orthorhombic BeGeN2 (space group Pna21, No. 33), H in an interstitial position (H_i), at the chemical potential limit most favorable to the defect by ML-r²SCAN with HSE06 band edges (remark: further charges may be stable) -> formation energy with Fermi level in mid gap 2.34 eV